Machine-learning estimates, not calculations

ML-estimated HSE06 run on wurtzite GaN, Na_i-O_i pair (remark: shallow levels aren't counted) finished: E(+1/-1) − E_VBM = 2.17 eV
estimated HSE06 run on polar orthorhombic HfO2, one Nb atom in place of a host Hf atom with Na occupying one Hf site as its nearest neighbour (remark: shallow levels aren't counted) finished: ε(-3/-4) above the valence band maximum = 5.08 eV
ML-predicted HSE06 run on diamond, one B atom in place of a host C atom as a nearest neighbour of substitutional Sb on the C site finished: binding energy at E_F = the valence band's top = 1.6 eV
ML-predicted HSE06 run on sphalerite-type CdTe, Ca_Cd-Ni_i complex finished: binding energy for E_F pinned at the conduction band's bottom = 0.14 eV
ML-estimated HSE06 run on HfSiO4 (space group I41/amd), substitutional Cu on the Hf site directly beside one N atom in place of a host O atom finished: fixed-charge binding energy for Cu_Hf(-1) + N_O(+5) → Cu_Hf–N_O(+4) = 4.35 eV
estimated HSE06 run on zinc-blende ZnS, first-neighbour pair formed by Hf at a site normally held by Zn and a single H interstitial finished: fixed-charge binding energy for Hf_Zn(+2) + H_i(-1) → Hf_Zn–H_i(+1) = 1.72 eV
estimated HSE06 run on CaF2 (space group Fm-3m), vacancy left by a missing F atom directly beside a single Sr atom replacing Ca (remark: shallow levels aren't counted) finished: ε(+2/+1) referenced to the valence band edge = 0.33 eV
ML-predicted HSE06 run on θ-Al2O3, Cu_Al-Cr_i complex (remark: shallow levels aren't counted) finished: location of ε(-1/-2) above the valence band edge = 6.08 eV
ML-predicted HSE06 run on 4H-SiC, Ag occupying one C site adjacent to one Se atom in place of a host Si atom (remark: shallow levels aren't counted) finished: +1/0 transition level relative to the CBM (downward) = 1.9 eV
estimated HSE06 hybrid DFT run on diamond cubic Si (space group Fd-3m), Al on Si's site next to interstitial vanadium (V, which isn't a vacancy) (remark: shallow levels aren't counted) finished: (+/0) donor level above the valence band = 0.88 eV
estimated HSE06 run on zinc-blende GaP, first-neighbour pair formed by the V_Ga defect and a single O interstitial finished: association energy for v_Ga(-3) + O_i(0) → v_Ga–O_i(-3) = 0.4 eV
ML-predicted HSE06 run on rutile SnO2 (space group P42/mnm), complex of a beryllium atom at an interstitial site and an extra, interstitial iron atom finished: binding energy associated with Be_i(+2) + Fe_i(0) → Be_i–Fe_i(+2) = 0.36 eV